A fitted model's guesses for real and hypothetical materials (not calculations):

With ML-r²SCAN, quasi-harmonic to first order, we obtain for magnesium metaborate in I-4, tetragonal a r2SCAN-calculated average linear thermal expansivity at room temperature of 5 10⁻⁶/K.